| Formula | Space group | Case | Functional | Remark | Result |
|---|---|---|---|---|---|
| interface of In$_{0.1875}$Ga$_{0.8125}$Sb with In$_{0.375}$Al$_{0.5}$Ga$_{0.125}$As grown on GaAs$_{0.1875}$P$_{0.8125}$(001) | - | - | ML-HSE06 + spin-orbit coupling | this method failed a lab check | E$_v$(first layer) - E$_v$(second layer) 1.41 eV |
| monoclinic YMoN$_3$ | C2/c | $\mathrm{V_{Mo}}$ | ML-HSE06 | further charges may be stable | E(0/-) - E$_{VBM}$ 2.47 eV |
| monoclinic Hg$_4$In$_2$Te$_6$IBr | Pm | - | ML-r2SCAN | - | ε$_∞$ (r2SCAN) 8.4 |
| monoclinic Pb$_2$As$_2$O$_7$ | C2/m | - | ML-r2SCAN | - | hole eff. mass 1.34 mₑ |
| monoclinic Zr$_2$SeS$_3$ | C2/m | $\mathrm{Al_{Zr}}$, in the growth limit that most favours this defect | ML-r²SCAN+rVV10 with HSE06 band edges | further charges may be stable | defect formation energy with E$_F$ halfway between the VBM and CBM 1.09 eV |
| MnZrO3 | R-3 | - | ML-PBEsol+U | - | static dielectric constant ε$_0$ 19.5 |
| Al$_6$Te$_{85}$Se$_9$ glass | - | - | ML-r²SCAN+rVV10 | a learned potential made the glass | mass density 5.48 g/cm3 |
| Cu$_3$VSe$_4$(110) covered by Ti(0001) | - | - | ML-r²SCAN+rVV10 with HSE06 band edges | this method failed a lab check | φ$_{Bn}$ 0.50 eV |
| 54Al$_2$O$_3$-23Ta$_2$O$_5$-23SiO$_2$ glass (mol%) | - | - | ML-r2SCAN | a learned potential made the glass | energy of formation -3.04 eV atom⁻¹ |
| La3Be2N4 | P-3m1 | - | ML-r²SCAN+rVV10 | - | bulk modulus B 140 GPa |
| Al$_{21}$Te$_{46}$S$_{33}$ glass | - | - | ML-r²SCAN with HSE06's shift | a learned potential made the glass; this method failed a lab check | predicted Tauc-plot optical bandgap 0.76 eV |
| amorphous SiO$_2$/HfO$_2$ with a dipole layer of Sn oxide (3.6×10¹⁴ cations/cm²) | - | - | ML-r2SCAN | a learned potential made the glass; this method failed a lab check; the HfO2 is largely crystalline | threshold voltage shift -0.016 V |
| pyrochlore Tm$_2$Mn$_2$O$_7$ | - | - | ML-r2SCAN | - | hole eff. mass 1.91 mₑ |
| Ge$_{15}$Sn$_{15}$Te$_{55}$Se$_{15}$ glass | - | - | ML-HSE06 | a learned potential made the glass | predicted electronic band gap ignoring tail states 1.28 eV |
| Ge$_{12}$As$_{26}$Se$_{62}$ glass | - | - | ML-r²SCAN+rVV10 | a learned potential made the glass | mass density 4.28 g/cm3 |
| cubic TiV$_3$C$_4$ | Pm$\bar{3}$m | - | ML-r2SCAN | - | direction-averaged coefficient of linear thermal expansion (CLTE) at 300 K 7.4 ppm/K |